| formula | space group | system | functional | remark | result |
|---|---|---|---|---|---|
| cubic Si(100) with a cubic CdTe(110) overlayer | - | - | ML-r²SCAN+rVV10 with HSE06 band edges | - | valence band discontinuity ΔEv (positive if higher in CdTe) -0.5 eV |
| Cs3Rb3Na2Ca3H14 | P-1 | - | ML-DFT-r2SCAN | - | modulus of elasticity in shear 11 GPa |
| SiGe/a-Si₂N₂O₇ interface | - | - | ML-r²SCAN with hybrid band edges | a learned potential made the glass; this method failed a lab check | conduction band offset (Si₂N₂O₇ minus SiGe) 2.6 eV |
| amorphous S51Ta39Y10 oxynitride with 40% N | - | - | an ML model of a learned potential | - | density ρ 5.4 g/cm^3 |
| single-layer HfSe₂/HfTe₂ interface | - | - | ML-r²SCAN+rVV10 with HSE06 band edges | this method failed a lab check | n-type SBH 0.3 eV |
| TaTi3CrIrW6 | F-43m | - | ML-DFT-r2SCAN | - | electron-phonon resistivity at 300 K 13 μΩ cm |
| BaSrZn₆Ga₅ | Pm, no. 6 | - | ML-DFT-r2SCAN | - | estimated VBM–CBM gap 0.0 eV |
| non-crystalline Hf₀.₆₂Al₀.₃₈O₁.₅₅N₀.₁₇ | - | - | ML-r²SCAN+rVV10 | a learned potential made the glass | per-atom formation energy -3.3 eV/atom |
| Ti₃Pd electrode on a-SiO₂ | - | - | ML-DFT-r2SCAN | a learned potential made the glass | unrelaxed W_sep 2.7 J m-2 |
| fcc copper | - | dilute-limit Ru incorporation | ML-DFT-r2SCAN | - | solution enthalpy referenced to the pure solute element 1.1 eV |
| Rh(001)/Sr₂TiO₄(001) (K2NiF4 structure) interface | - | - | ML-r²SCAN+rVV10 with HSE06 band edges | - | n-type SBH 0.8 eV |
| tungsten oxide tetrafluoride (WOF₄) | P4/n, no. 85 | (211)-oriented surface | ML-DFT-r2SCAN | - | VBM depth below vacuum 10.2 eV |
| In₀.₂₅Ga₀.₇₅As₀.₄₃₇₅P₀.₅₆₂₅/In₀.₂₅Al₀.₇₅As₀.₃₇₅Sb₀.₆₂₅ heterojunction, strained to GaAs (001) | - | - | ML-HSE06 with spin–orbit coupling | this method failed a lab check | valence band discontinuity ΔEv (positive if higher in In₀.₂₅Ga₀.₇₅As₀.₄₃₇₅P₀.₅₆₂₅) -0.8 eV |
| LaₓBi₁₋ₓScO₃ (x = 0.5)/KTaₓSb₁₋ₓO₃ (x = 0.25) heterojunction, strained to KTaO₃ (001) | - | - | an ML model of a dielectric-dependent hybrid with spin–orbit coupling | this method failed a lab check | conduction band discontinuity ΔEc (positive if higher in KTa₀.₂₅Sb₀.₇₅O₃) -2.4 eV |
| amorphous In51Sn26Ga23 oxide | - | - | ML-r²SCAN+rVV10 | a learned potential made the glass | per-atom formation energy -1.8 eV/atom |
| WSn₃ | P-6m2, no. 187 | - | ML-DFT-r2SCAN | - | average linear thermal expansion coefficient at 300 K 11 ppm/°C |
| ScNi₂Al₄ | Pnma, no. 62 | - | ML-DFT-PBEsol | - | electron-phonon resistivity at 300 K 20 μΩ cm |
| Ba₆SrZr(BO₃)₆ | R-3, no. 148 | point defect K_Ba | ML-r²SCAN with HSE06 band edges | further charges may be stable | (0/-) defect level above the top of the valence band 1.5 eV |
| UBi | Pm-3m | (221) surface | ML-RPBE | - | ΔE_C (RPBE) 2.5 eV |
| β-AlₓIn₁₋ₓGaO₃ (x = 0.5)/β-(InₓGa₁₋ₓ)₂O₃ (x = 0.125) heterojunction, strained to β-Ga₂O₃ (−201) | - | - | an ML model of a dielectric-dependent hybrid with spin–orbit coupling | this method failed a lab check | conduction band discontinuity ΔEc (positive if higher in β-In₀.₂₅Ga₁.₇₅O₃) -0.1 eV |
| Ti3PtC | Cmcm | (011) surface | ML-RPBE | - | *CO adsorption energy ΔE from RPBE -2.2 eV |
| Mg2Hg3SeS4 | I-4m2 | S vacancy, in the growth that favours it most | ML-r²SCAN+rVV10 with HSE06 band edges | further charges may be stable | defect formation energy E^f for a mid-gap Fermi level 1.0 eV |
| TaOAs(100) [P2₁/c] with a tetragonal LuVO₄(100) overlayer | - | - | ML-r²SCAN+rVV10 with HSE06 band edges | - | valence band discontinuity ΔEv (positive if higher in LuVO₄) -3.3 eV |
| Fe(110)/TaC(110) (rock salt structure) interface | - | - | ML-r²SCAN+rVV10 | this method failed a lab check | interface separation energy 4.8 J m-2 |
| YCuSnS₃ | P2₁/m, no. 11 | point defect La_Cu | an ML model of the study of a defect (r²SCAN, against HSE06's band edges, with one trapped carrier's self-interaction removed) | further charges may be stable | formation energy of the defect with the Fermi level at mid-gap, under growth conditions that favour it 3.5 eV |
| K₃Sc₂RhO₆ | C2/m, no. 12 | point defect Nb_Sc | an ML model of the study of a defect (r²SCAN, against HSE06's band edges) | further charges may be stable | formation energy of the defect with the Fermi level at mid-gap, under growth conditions that favour it 2.6 eV |
| silicon arsenide (SiAs) | C2/m, no. 12 | point defect Mnᵢ, in the growth environment that most promotes this defect | ML-r²SCAN+rVV10 with HSE06 band edges | further charges may be stable | defect formation energy E^f for a mid-gap Fermi level 1.9 eV |
| a-Co₅₉B₂₉Fe₇Zr₅ | - | - | ML-DFT-r2SCAN | a learned potential made the glass | per-atom formation energy -0.1 eV/atom |
| potassium monoxide (K₂O) | Fm-3m, no. 225 | - | ML-r²SCAN+rVV10 | - | electron band mass 0.4 m_0 |
| TlNpS₂Cl | P2₁/m, no. 11 | - | ML-r²SCAN+rVV10 | - | electron band mass 10 m_0 |
| Mg₅Ga₅AgPd | P-4m2, no. 115 | - | ML-DFT-r2SCAN | - | modulus of elasticity in shear 25 GPa |
| TiNb₃C | Pnma, no. 62 | - | ML-DFT-r2SCAN | - | modulus of elasticity in shear 77 GPa |